- Tl2ThSe3(104) surface [P21/m], from the bulk band edges: ML-HSE06 ionization potential (IP) 5.11 eV
- RbGaH4 [Pnma], V_H: ML-r2SCAN with HSE06 band edges (remark: further charges may be stable) (−1/0) thermodynamic transition level above the valence band edge 4.41 eV